Machine-learning estimates, not calculations

| Formula | Functional | Remark | Work of separation [J/m²] |
|---|---|---|---|
| MgGeN₂(100) (Pna2₁) with a CaF₂(111) (Fm3̄m) overlayer | ML-r²SCAN+rVV10 | - | 0.93 |
| Fm-3m CaS(100) on F-43m BN(100) | ML-r²SCAN+rVV10 | - | 0.85 |
| Rh(100) (Fm3̄m) with an YP(100) (Fm3̄m) overlayer | ML-r²SCAN+rVV10 | - | 3.23 |
| TaC(100) (Fm3̄m) with a MoB₂(101̄4) (R3̄m) overlayer | ML-r²SCAN+rVV10 | - | 2.52 |
| Fm-3m KH(110) on Pmc21 InGaN2(110) [wurtzite (10-10)] | ML-r²SCAN+rVV10 | - | 1.44 |
| R-3m RbDyS2(0001) on Fm-3m ZrO2(111) | ML-r²SCAN+rVV10 | - | 0.2 |
| Ta₂Ni(211) (I4/mcm) with a Pd₂₀Te₇(112̄0) (R3̄) overlayer | ML-r²SCAN+rVV10 | - | 4.16 |
| CdCN₂(011̄2) (R3̄m) with a MoP(101̄1) (P6̄m2) overlayer | ML-r²SCAN+rVV10 | this method failed a lab check: work of separation | 1.36 |
| In(101)/orthorhombic perovskite-type CaSnO₃(001) interface | ML-r²SCAN+rVV10 | this method failed a lab check: a work of adhesion's change between two substrates | 0.99 |
| Cs₂PbCl₆(110) (Fm3̄m) with a GeS(001) (Pnma) overlayer | ML-r²SCAN+rVV10 | - | 0.43 |
| TiO₂(110) (P4₂/mnm) with a RbLuO₂(0001) (R3̄m) overlayer | ML-r²SCAN+rVV10 | - | 0.6 |
| Pnnm CuSe2(010) on P42/nmc ZrO2(001) | ML-r²SCAN+rVV10 | this method failed a lab check: work of separation | 0.32 |
| SrY₂O₄(100) (Pnma) with an Au(111) (Fm3̄m) overlayer | ML-r²SCAN+rVV10 | this method failed a lab check: work of separation | 0.78 |
| Na₂O(111) (Fm3̄m) with a FeNi₃(111) (Pm3̄m) overlayer | ML-r²SCAN+rVV10 | this method failed a lab check: work of separation | 0.67 |
| Tm₂O₂S(011̄1) (P3̄m1) with a Cu(100) (Fm3̄m) overlayer | ML-r²SCAN+rVV10 | this method failed a lab check: work of separation | 1.38 |
| Ta₃S₂(010) (Aem2) with a Cu₃Au(100) (Pm3̄m) overlayer | ML-r²SCAN+rVV10 | - | 1.22 |